Learned estimates of DFT results for known or invented materials:

Formula, Symmetry, Functional, Δn at 589 nm
orthorhombic F₁₁Hf₂Y, Ibam, ML-r2SCAN+rVV10 shifted to the HSE06 gap, 0.0172
monoclinic Cl₁₂InSbTl₄, C2/m, ML-r2SCAN+rVV10 shifted to the HSE06 gap, 0.043
monoclinic Hf₂O₉P₂, C2/m, ML-r2SCAN shifted to the HSE06 gap, 0.062
Ge2SiP3, C2/m, ML-r2SCAN shifted to the HSE06 gap, 0.29
orthorhombic B₈Cl₂H₈N₄Zn, Ccce, ML-r2SCAN+rVV10 shifted to the HSE06 gap, 0.079
orthorhombic Ba₂ScTe₅Y, Cmc2₁, ML-r2SCAN+rVV10 shifted to the HSE06 gap, 0.199
CsBiWO6, Imma, ML-r2SCAN+U, 0.140
monoclinic C₂H₂LuNF₄, P2₁, ML-r2SCAN+rVV10 shifted to the HSE06 gap, 0.110
hexagonal I₂SSeU, P6̄c2, ML-r2SCAN+rVV10 shifted to the HSE06 gap, 0.47
Cs2CrO2S2, P21/c, ML-r2SCAN+rVV10 shifted to the HSE06 gap, 0.30
tetragonal C₈H₈Cl₂CoO₄, I4₁22, ML-r2SCAN+rVV10 shifted to the HSE06 gap, 0.070
monoclinic BeCd₄Te₈Zn₃, Cm, ML-r2SCAN+rVV10 shifted to the HSE06 gap, 0.037
trigonal Ba₂CaH₆, P3̄m1, ML-r2SCAN shifted to the HSE06 gap, 0.039
Ba3SrAl4Hg2Sb8, Cc, ML-r2SCAN+rVV10 shifted to the HSE06 gap, 0.43
BaInSiH, P3m1, ML-r2SCAN shifted to the HSE06 gap, 0.99
Sr4OBr6, P63mc, ML-r2SCAN+rVV10 shifted to the HSE06 gap, 0.0064
orthorhombic H₁₇Mn₂Na₅Ra, Cmmm, ML-r2SCAN shifted to the HSE06 gap, 0.027
Na3Sc2CoO6, C2/m, ML-r2SCAN shifted to the HSE06 gap, 0.168
orthorhombic CoF₈Na₅, Aea2, ML-r2SCAN shifted to the HSE06 gap, 0.0158
triclinic C₉H₁₀AuNO₂, P1̄, ML-r2SCAN+rVV10 shifted to the HSE06 gap, 0.40
triclinic H₁₆N₂O₂Si₁₀, P1̄, ML-r2SCAN+rVV10 shifted to the HSE06 gap, 0.164
rhombohedral Ac₂O₁₂OsSr₂Te, R3̄, ML-r2SCAN+rVV10 shifted to the HSE06 gap, 0.170
orthorhombic Al₈BaCuNa₂₈O₂₉Sr, Cmme, ML-r2SCAN shifted to the HSE06 gap, 0.0160
Cs3LaBi2S6, C2/m, ML-r2SCAN shifted to the HSE06 gap, 0.203
triclinic As₇H₅NO₅Sr, P1̄, ML-r2SCAN+rVV10 shifted to the HSE06 gap, 0.217
KAgMgO2, P2/c, ML-r2SCAN+rVV10 shifted to the HSE06 gap, 0.075
Fr6BSb3, P21/m, ML-r2SCAN+rVV10 shifted to the HSE06 gap, 0.80
orthorhombic F₃Pb, Pmmn, ML-r2SCAN shifted to the HSE06 gap, 0.112
monoclinic CdO₇S₂, P2₁/c, ML-r2SCAN shifted to the HSE06 gap, 0.0082
rhombohedral F₆TiTl₂, R3̄m, ML-r2SCAN shifted to the HSE06 gap, 0.0231
monoclinic CaCl₆CsMn, C2, ML-r2SCAN+U+rVV10 shifted to the HSE06 gap, 0.194
trigonal Ba₂Bi₂Ca, P3̄m1, ML-r2SCAN shifted to the HSE06 gap with spin–orbit coupling, 0.195